Surrogate-model predictions

NiMnSb(111) [F-43m] on a Cu2GeS3(010) [Cc] substrate; surrogate r2SCAN+rVV10 (remark: this method failed a lab check: work of separation); work of interfacial separation 1.96 J m-2
ZrB2(11-20) [P6/mmm] on a Pb(110) [Fm-3m] substrate; surrogate r2SCAN+rVV10; work of interfacial separation 2.04 J m-2
P63/mcm Zr5Si3(10-10) on Fm-3m Ir2P(110); surrogate r2SCAN+rVV10; work of interfacial separation 4.55 J m-2
P4/mbm Ta3B2(111) on Pnma PdGe(101); surrogate r2SCAN+rVV10; work of interfacial separation 3.49 J m-2
Cs2TeBr6(100) [Fm-3m] on a NdOCl(001) [P4/nmm] substrate; surrogate r2SCAN+rVV10; work of interfacial separation 0.21 J m-2
P42/mnm RuO2(100) on C2/m BaBiO3(10-1); surrogate r2SCAN+rVV10 (remark: this method failed a lab check: work of separation); work of interfacial separation 1.69 J m-2
Mo3Ga(100) [Pm-3n] on an Al(111) [Fm-3m] substrate; surrogate r2SCAN+rVV10; work of interfacial separation 4.15 J m-2
Mo3Si(100) [Pm-3n] on a WSe2(0001) [P63/mmc] substrate; surrogate r2SCAN+rVV10 (remark: this method failed a lab check: work of separation); work of interfacial separation 0.95 J m-2